Within ML-DFT (r2SCAN), amorphous Al–Li–Ge–O (31.4 at.% Al, 6.7 at.% Li, 3.8 at.% Ge and 58.1 at.% O) (remark: a learned potential made the glass) is found to have a static relative permittivity of 8. amorphous As46Ge54 was studied in ML-DFT (r2SCAN) (remark: a learned potential made the glass), where its static relative permittivity equals 21. amorphous Hf–Zr–La–Al–O (12.8 at.% Hf, 9.3 at.% Zr, 6.8 at.% La, 6.8 at.% Al and 64.4 at.% O) was studied in ML-DFT (r2SCAN) (remark: a learned potential made the glass), where its static relative permittivity equals 20. Within ML-DFT (r2SCAN), amorphous Ge43Si25Al25B7 oxide (remark: a learned potential made the glass) is found to have a static relative permittivity of 5.5. amorphous GaGeTe (atomic ratio Ga:Ge:Te = 38:14:48) was studied in ML-DFT (r2SCAN) (remark: a learned potential made the glass), where its static relative permittivity equals 17. Within ML-DFT (r2SCAN), amorphous Te76Ti24 oxide (remark: a learned potential made the glass) is found to have a static relative permittivity of 24. Within ML-DFT (r2SCAN), amorphous Nb50In50 oxide (remark: a learned potential made the glass) is found to have a static relative permittivity of 20. amorphous Al–Hf–O–N (20.6 at.% Al, 17.5 at.% Hf, 53.8 at.% O and 8 at.% N) was studied in ML-DFT (r2SCAN) (remark: a learned potential made the glass), where its static relative permittivity equals 14. Within ML-DFT (r2SCAN), amorphous Al83Ti9Zn8 oxide (remark: a learned potential made the glass) is found to have a static relative permittivity of 10. amorphous Hf68Zr19La13 oxynitride with 41% N was studied in ML-DFT (r2SCAN) (remark: a learned potential made the glass), where its static relative permittivity equals 25. amorphous La38Hf34Pb16Si12 oxide was studied in ML-DFT (r2SCAN) (remark: a learned potential made the glass), where its static relative permittivity equals 20. Within ML-DFT (r2SCAN), amorphous GeAsSbTe (atomic ratio Ge:As:Sb:Te = 43:21:7:29) (remark: a learned potential made the glass) is found to have a static relative permittivity of 28.